| Compound | Symmetry | System | Method | Remark | Result |
|---|---|---|---|---|---|
| orthorhombic perovskite CaHfS3 | - | point defect Gd_{Hf} | ML-hybrid DFT (HSE06) | further charges may be stable; 4f levels left out | transition level above valence band (0/-1) 0.05 eV |
| SiO1.71N0.19/4H-SiC gate stack | - | - | ML-r2SCAN with hybrid band edges | a learned potential made the glass; this method failed a lab check | electron barrier 2.93 eV |
| Ba4P4Si | P-421c, no. 114 | - | ML-SCAN | - | formation energy -1.15 eV/atom |
| Bi8In7O24Sc | P1, no. 1 | - | ML-r2SCANh | without LO-TO splitting | highest zone-center phonon 657 cm-1 |
| CoSe4Y6 | Cmcm, no. 63 | - | ML-DFT (r2SCAN) | - | bulk modulus 72 GPa |
| Cd2Hf2O16Pb2Sn3 (1-11) | P1, no. 1 | - | ML-DFT (r2SCAN) | - | ionization potential 6.80 eV |
| SrZn2P2(0001) [P-3m1]/AlGaAs2(100) [P-4m2] [zincblende (110)] | - | - | ML-r2SCAN+rVV10 | this method failed a lab check | work of separation 0.97 J/m² |
| HfZr3P2 | P-3m1 | (0001) surface | ML-DFT (r2SCAN) | - | surface energy 1.92 J/m2 |
| SnZr3 | P42/n, no. 86 | point defect V_{Sn}⁰, in the tin-rich limit | ML-DFT (r2SCAN) | - | formation energy 3.88 eV |
| LaAsTe(001) [Pnma]/CaS(100) [Fm-3m] | - | - | ML-r2SCAN+rVV10 | this method failed a lab check | work of separation 0.66 J/m² |
| amorphous Ge40Sn39In16W5 oxide | - | - | ML-r2SCAN+rVV10 | a learned potential made the glass | density 5.70 g/cm³ |
| AlLiN4Si2 | Pbca, no. 61 | point defect Pt_{Si} | ML-r2SCAN with HSE06 band edges | further charges may be stable | transition level above valence band (0/-1) 2.86 eV |
| Pr2Au5In5 | Cmmm | - | ML-r2SCAN+rVV10 | 4f levels left out | estimated band gap 0.00 eV |
| HfO2–PtSi3 interface, with 4.5 interfacial O atoms per nm² | - | - | ML-DFT (r2SCAN) | a learned potential made the glass; this method failed a lab check | effective work function 3.89 eV |
| IrK4O5 (110) | I4, no. 79 | - | ML-DFT (r2SCAN) | - | ionization potential 3.10 eV |
| a-Ge44Si12Se44 (at.%) | - | - | ML-r2SCAN+rVV10 | a learned potential made the glass | Young's modulus 36.1 GPa |
| F6PbY | R-3, no. 148 | - | ML-DFT (r2SCAN) | - | shear modulus 11.4 GPa |
| IrKS2 | R-3m, no. 166 | temperature: 300 | ML-DFT (r2SCAN) | - | mean lattice thermal conductivity with one isotope of each element at 300 K by the Boltzmann equation in r2SCAN 12.3 W/(m K) |
| ThPt5Al | P4/mmm | - | ML-DFT (r2SCAN) | - | bulk modulus 186 GPa |
| AlCdInGeN4 | P2/c | (010) surface | an ML model of the study of adsorption in HSE06 (starting from r2SCAN's structures) | - | adsorption energy of O by HSE06 2.12 eV |
| enargite-type Cu3PSe4 | - | point defect B_{i} | an ML model of the study of a defect (r2SCAN, against HSE06's band edges) | further charges may be stable | defect's formation energy in mid-gap, under the growth that favours it 2.67 eV |
| Ba4Mn3O12Sc (11-26) | R-3m, no. 166 | - | ML-r2SCAN+U | - | work function 4.83 eV |
| CaC4H4O4·H2O | P-1, no. 2 | - | ML-r2SCAN+rVV10 | - | shear modulus 16.1 GPa |
| Hf3PdSr | I4mm, no. 107 | - | ML-DFT (r2SCAN) | - | resistivity at 300 K 42.8 μΩ cm |